Surrogate-model predictions

With surrogate r2SCAN+rVV10, we obtain for Ti₂GaC(0001) (P6₃/mmc) with a TiAlN₂(001) (P4/mmm) [rock salt (100)] overlayer an interface separation energy of 3.4 J m-2.

Calculations on BaO₂(001) (I4/mmm) with a HgIn(011̄2) (R3̄m) overlayer with surrogate r2SCAN+rVV10 (remark: this method failed a lab check: work of separation) yield an interface separation energy of 0.6 J m-2.

Calculations on P4/mmm TiAlN2(110) [rock salt (100)] on I-4 Zr3Te(100) with surrogate r2SCAN+rVV10 yield an interface separation energy of 1.8 J m-2.

With surrogate r2SCAN+rVV10, we obtain for GdScO₃(100) (Pnma) with a Cu₃TaS₄(110) (P4̄3m) overlayer an interface separation energy of 1.1 J m-2.